# A fitted model's guesses for materials that may not exist

When amorphous As20Sb32Te48 is calculated with ML-r2SCAN with HSE06's shift (remark: a learned potential made the glass; this method failed a lab check), the estimated Tauc gap is 0.6 eV. We ran ML-r2SCAN with HSE06's shift on amorphous (Al2O3)0.399(HfO2)0.336(MgO)0.266 (remark: a learned potential made the glass; this method failed a lab check) and found that its estimated Tauc gap is 5.8 eV. When amorphous (SiO2)0.728(TiO2)0.246(Al2O3)0.026 is calculated with ML-r2SCAN with HSE06's shift (remark: a learned potential made the glass; this method failed a lab check), the estimated Tauc gap is 4.8 eV. When amorphous (Al2O3)0.408(HfO2)0.462(La2O3)0.131 is calculated with ML-r2SCAN with HSE06's shift (remark: a learned potential made the glass; this method failed a lab check), the estimated Tauc gap is 5.9 eV. We ran ML-r2SCAN with HSE06's shift on amorphous Al46Te31Se11S12 (remark: a learned potential made the glass; this method failed a lab check) and found that its estimated Tauc gap is 1.8 eV. We ran ML-r2SCAN with HSE06's shift on amorphous La67Ba33 oxide (remark: a learned potential made the glass; this method failed a lab check) and found that its estimated Tauc gap is 4.4 eV. When amorphous Hf59Nb41 oxide is calculated with ML-r2SCAN with HSE06's shift (remark: a learned potential made the glass; this method failed a lab check), the estimated Tauc gap is 4.3 eV. We ran ML-r2SCAN with HSE06's shift on amorphous Si0.77Ba0.23O0.96N0.54 (remark: a learned potential made the glass; this method failed a lab check) and found that its estimated Tauc gap is 5.0 eV. When amorphous Zr30Sb23Te15Se32 is calculated with ML-r2SCAN with HSE06's shift (remark: a learned potential made the glass; this method failed a lab check), the estimated Tauc gap is 1.4 eV. We ran ML-r2SCAN with HSE06's shift on amorphous Si0.47Ge0.28Ta0.25O1.269N0.57 (remark: a learned potential made the glass; this method failed a lab check) and found that its estimated Tauc gap is 3.8 eV. When amorphous (SiO2)0.785(Nb2O5)0.105(SrO)0.11 is calculated with ML-r2SCAN with HSE06's shift (remark: a learned potential made the glass; this method failed a lab check), the estimated Tauc gap is 4.8 eV. When glassy In0.51Si0.39Ge0.1O1.75 is calculated with ML-r2SCAN with HSE06's shift (remark: a learned potential made the glass; this method failed a lab check), the estimated Tauc gap is 3.4 eV. When amorphous (SiO2)0.788(ZrO2)0.176(B2O3)0.036 is calculated with ML-r2SCAN with HSE06's shift (remark: a learned potential made the glass; this method failed a lab check), the estimated Tauc gap is 6.1 eV. We ran ML-r2SCAN with HSE06's shift on amorphous Si93Zr5Hf2 oxide (remark: a learned potential made the glass; this method failed a lab check) and found that its estimated Tauc gap is 6.4 eV. We ran ML-r2SCAN with HSE06's shift on amorphous Si0.85Ge0.15O0.615N0.923 (remark: a learned potential made the glass; this method failed a lab check) and found that its estimated Tauc gap is 4.4 eV. We ran ML-r2SCAN with HSE06's shift on amorphous Nb45Hf33Ta22 oxide (remark: a learned potential made the glass; this method failed a lab check) and found that its estimated Tauc gap is 4.3 eV. When amorphous (ZrO2)0.582(HfO2)0.22(La2O3)0.099(TiO2)0.099 is calculated with ML-r2SCAN with HSE06's shift (remark: a learned potential made the glass; this method failed a lab check), the estimated Tauc gap is 4.7 eV. When amorphous (SiO2)0.621(B2O3)0.2(Al2O3)0.131(La2O3)0.048 is calculated with ML-r2SCAN with HSE06's shift (remark: a learned potential made the glass; this method failed a lab check), the estimated Tauc gap is 6.8 eV. When amorphous (Al2O3)0.25(GeO2)0.338(ZrO2)0.237(SiO2)0.175 is calculated with ML-r2SCAN with HSE06's shift (remark: a learned potential made the glass; this method failed a lab check), the estimated Tauc gap is 5.4 eV. When amorphous Ge28As37Se35 is calculated with ML-r2SCAN with HSE06's shift (remark: a learned potential made the glass; this method failed a lab check), the estimated Tauc gap is 1.0 eV. When amorphous La40Mo37Al18Ta5 oxide is calculated with ML-r2SCAN with HSE06's shift (remark: a learned potential made the glass; this method failed a lab check), the estimated Tauc gap is 4.3 eV. When amorphous (Ta2O5)0.333(WO3)0.373(GeO2)0.293 is calculated with ML-r2SCAN with HSE06's shift (remark: a learned potential made the glass; this method failed a lab check), the estimated Tauc gap is 4.3 eV. When amorphous HfO0.444N1.037 is calculated with ML-r2SCAN with HSE06's shift (remark: a learned potential made the glass; this method failed a lab check), the estimated Tauc gap is 2.9 eV. When amorphous (ZnO)0.553(Ga2O3)0.164(WO3)0.189(Al2O3)0.094 is calculated with ML-r2SCAN with HSE06's shift (remark: a learned potential made the glass; this method failed a lab check), the estimated Tauc gap is 3.9 eV.